1. La2Cu2Tl (space group P4/mbm): ML-r²SCAN reflectivity for light of wavelength 550 nm 51.5 %
2. Nb4CuSiCS4 (space group P4mm): ML-r2SCAN+rVV10 reflectivity for light of wavelength 550 nm 43.6 %
3. Sr5Zn4Mg (space group P42/m): ML-r²SCAN reflectivity for light of wavelength 550 nm 59.8 %
4. Pr4Pd10Ga21 (space group C2/m): ML-r²SCAN reflectivity for light of wavelength 550 nm 58.7 %